{"formula": "CaLa2Se6Zr", "sg": "P-31m, trigonal", "xc": "ML-r²SCAN + spin-orbit coupling", "r2SCAN+SOC band gap [eV]": 1.62}
{"formula": "B9C3Ti2Y4", "sg": "Pmm2, orthorhombic", "xc": "ML-DFT-r2SCAN", "real part of the dielectric constant at a wavelength of 633 nm": 5.6}
{"formula": "Cu3Ir2ZnZr6", "sg": "P1, triclinic", "xc": "ML-DFT-r2SCAN", "CIELAB lightness L*": 78.2}
{"formula": "CsAuCl2Br", "sg": "I4/mmm", "xc": "ML-r²SCAN+rVV10", "predicted lowest direct bandgap including spin-orbit interaction [eV]": 0.52}
{"formula": "Au3Ga4La2Pd", "sg": "P-4m2, tetragonal", "xc": "ML-DFT-r2SCAN", "imaginary dielectric function ε2 (interband only) at 2 eV": 15.2}
{"formula": "MnTa4S8", "sg": "P63/mmc", "xc": "ML-DFT-r2SCAN", "ħω of the lowest plasmon [eV]": 19.5}
{"formula": "AuB2Nd2Pt7Sc5", "sg": "P2/c, monoclinic", "xc": "ML-DFT-r2SCAN", "smallest principal Drude plasma energy ħω_p [eV]": 1.95}
{"formula": "BaGaGeSe2", "sg": "I4mm, tetragonal", "xc": "ML-DFT-r2SCAN", "largest principal plasma frequency [eV]": 4.20}
{"formula": "Y2Ir5ZnSi2", "sg": "P4/mbm", "xc": "ML-DFT-r2SCAN", "imaginary dielectric function ε2 (interband only) at 0.5 eV": 44.7}
{"formula": "nickel(II) selenide (NiSe)", "sg": "P2_1/m, monoclinic", "xc": "ML-r²SCAN+rVV10", "imaginary dielectric function ε2 (interband only) at 3 eV": 5.46}
{"formula": "Co3NiN", "sg": "Pm-3m", "xc": "ML-DFT-r2SCAN", "μ0M [T]": 1.326}
{"formula": "AsFO", "sg": "P2_1, monoclinic", "xc": "ML-r²SCAN+rVV10", "zero-point energy (ZPE) [meV atom⁻¹]": 59.0}
{"formula": "Co6Pt3Se4Si2", "sg": "P4/n, tetragonal", "xc": "ML-DFT-r2SCAN", "magnon energy bandwidth [meV]": 352}
{"formula": "Na2O(110)/MgO(100) interface, lattice match 2", "xc": "ML-r²SCAN+rVV10", "shortest interfacial contact distance [Å]": 2.13}
{"formula": "BeCd2HgTe6Zn2", "sg": "Pm, monoclinic", "xc": "ML-r²SCAN+rVV10", "phonon free energy Fph(100 K) [meV atom⁻¹]": 15.6}
{"formula": "Cs2RbAlGaBr7", "sg": "P-1", "xc": "ML-r²SCAN+rVV10", "electron effective mass mn* (density of states) [mₑ]": 1.58}